Predictions of a model fitted to DFT.

tetragonal Co7 Ni2 Ta1 Zn20 in P4/mmm, #123 / ML-r2SCAN / formation energy from the elements: 0.0 eV atom⁻¹
orthorhombic Cu3 P1 S2 Se2 in Fmm2, #42 / ML-HSE06+D3 / formation energy from the elements: -0.3 eV atom⁻¹